Hg₃Se₂S [Cc] by ML-GW (G0W0 from r2SCAN) => estimated band gap 0.1 eV
HgNi₈Cd₇S₁₆ [I4̄2d] by ML-HSE06 => estimated band gap 1.8 eV
Ga₂₄In₅Sb₅ [F4̄3m] by ML-HSE06 => estimated band gap 0.0 eV
Be₄Si₃GeP₈ [Pmc2₁] by ML-HSE06 => estimated band gap 1.4 eV